Formula & Symmetry & Method & Remark & Result \\
\hline
tetragonal CaPt2B2Hf & I4/mmm & ML-r2SCAN meta-GGA & - & plasma energy ħω_p 4.54 eV \\
rhombohedral Ti2Se5 & R-3m & ML-r²SCAN+rVV10 & - & plasma energy ħω_p 2.66 eV \\
amorphous germanium-arsenic-selenium (6 at.% Ge, 32 at.% As and 62 at.% Se) & - & ML-r2SCAN meta-GGA & a learned potential made the glass & static relative permittivity εr 10.2 \\
Pt(111) on Na2O(111) (antifluorite structure) & - & ML-r²SCAN+rVV10 with HSE06 band edges & - & electron barrier height 2.66 eV \\
triclinic C24H34N2O12 & P-1 & ML-r²SCAN+rVV10 & - & predicted E_gap 3.06 eV \\
Sb(01-12)/ML Bi2Se3 junction & - & ML-r²SCAN+rVV10 with HSE06 band edges & this method failed a lab check & electron barrier height -0.73 eV \\
monoclinic TaKB2O6 & Cc & ML-r2SCAN meta-GGA & - & total (electronic + ionic) dielectric constant 12.2 \\
trigonal La2O3 & P31c & ML-DD-r²SCANH with spin-orbit coupling & - & predicted E_gap 5.90 eV \\